Every entry in this file is a machine-learned estimate of what the listed functional would return, not a calculated or measured result. Some random noise has been added.

The ML-r2SCAN number for the relaxed work of separation (impurity left on the energetically preferred surface) of the interface between Ir(111) and CeO2(111) (fluorite structure) containing 4.5 O atoms per square nanometre (remark: not checked against measurements) is 0.5 J/m2.
If ML-r2SCAN is used for the Cr(110)/YAlO3(001) (orthorhombic perovskite structure) stack with F at 12.8 atoms per nm² between the layers (remark: not checked against measurements), the resulting interfacial work of separation (both surfaces relaxed, impurity retained by the one that binds it more strongly) is about 0.61 J/m².
Within the ML-r2SCAN approximation, the relaxed separation energy per unit area for In(101) on Mo2C(111) (ζ-Fe2N structure) with O impurities at 1.0e15 cm⁻² trapped beneath the film (remark: not checked against measurements) takes the value 1.47 J/m².
Our ML-r2SCAN+rVV10 estimate of the work of adhesion (energy per area to part the interface into relaxed surfaces, leaving the impurity where the energy is lower) for the interface between Ag(111) and MoB(112) (α-MoB structure) containing F at 3.5 atoms per nm² (remark: this method has passed no lab check, and failed one on pairs that react) is 1.5 J/m2.
When the Ag(111)/LaGaO3(010) (orthorhombic perovskite structure) interface with 5.5 atoms/nm² of P (remark: not checked against measurements) is treated with ML-r2SCAN, the work of separation (relaxed separated slabs minus the joined interface, per unit area, with the impurity on its preferred side) is about 0.7 J/m2.
The ML-r2SCAN+rVV10 relaxed work of separation (impurity left on the energetically preferred surface) for the Pt(001)/zircon-type ZrSiO4(100) junction incorporating O at a dose of 3.2e14 cm^-2 (remark: this method failed a lab check: a work of adhesion's change between two substrates) is 1.36 J/m2.
Evaluating the relaxed separation energy per unit area for a layer of Cr(110) on a substrate of MgO(110) (rock salt structure) with an amount of N equivalent to 1/4 ML sandwiched between them (remark: not checked against measurements) with ML-r2SCAN gives 1.7 J/m².
With ML-r2SCAN, the relaxed separation energy per unit area for an overlayer of Pt(111) on HfO2(-111) (baddeleyite structure) with Mg at 10.3 atoms per nm² at the buried interface (remark: not checked against measurements) is about 0.99 J/m².
ML-r2SCAN relaxed separation energy per unit area for the Ni(111)/α-silicon nitride-type Si3N4(0001) junction incorporating 11.6 atoms/nm² of N (remark: not checked against measurements): 2.1 J/m2.
In the case of Mo(110) in contact with Sr-ended SrZrO3(101) (orthorhombic perovskite structure) across an interface containing Al at a dose of 6.0e14 cm^-2 (remark: not checked against measurements), the work of adhesion (energy per area to part the interface into relaxed surfaces, leaving the impurity where the energy is lower) from ML-r2SCAN is 1.90 J/m².
With exchange and correlation described by ML-r2SCAN, the relaxed work of adhesion for the Mo(110)/rock salt-type NbC(001) stack with 3.0 atoms/nm² of Al between the layers (remark: not checked against measurements) is 2.12 J/m2.
In this work, the relaxed separation work for the RuAl(110)/RuB2(210) (ruthenium diboride structure) stack with H at 0.33 monolayer coverage between the layers (remark: not checked against measurements) at the ML-r2SCAN level is 2.7 J/m2.
This section concerns Sn(100) on V-ended 211 MAX-type V2AlC(0001) with 5.2e14 O atoms per square centimetre between them (remark: not checked against measurements), whose relaxed work of separation in ML-r2SCAN is 1.3 J/m².
The table lists the ML-r2SCAN+rVV10 relaxed adhesion energy (work per area to split the interface, minimized over which surface keeps the impurity) for Nb(110) deposited over 2.4 atoms of Zr per square nanometre on NbB(111) (CrB structure) (remark: this method has passed no lab check, and failed one on pairs that react) as about 3.6 J/m2.
In the ML-r2SCAN+rVV10 description of a film of Ag(111) on ζ-Fe2N-type W2C(101) with 3.5 atoms/nm² of Ti at the interface (remark: this method has passed no lab check, and failed one on pairs that react), the relaxed work of adhesion is about 2.71 J/m2.
Within ML-r2SCAN+rVV10, the film-substrate work of separation (including relaxation, with the impurity remaining on the surface where it is more stable) for Ag(001) on Ti-ended Ti2SC(0001) (211 MAX structure) with Cr at an areal density of 3.1 nm^-2 between them (remark: this method has passed no lab check, and failed one on pairs that react) comes to 3.0 J/m2.
In this work, the relaxed separation work for MoSi2(101) (molybdenum disilicide structure) coated with Al(111), with 4.9e14 H atoms per square centimetre at the boundary (remark: this method has passed no lab check, and failed one on pairs that react) at the ML-r2SCAN+rVV10 level is about 1.8 J/m2.
Note that the ML-r2SCAN work of separation after relaxation for the Pt(001)/wolframite-type InTaO4(010) interface after the addition of N impurities at 2.0e14 cm⁻² (remark: not checked against measurements) is about 0.7 J/m².
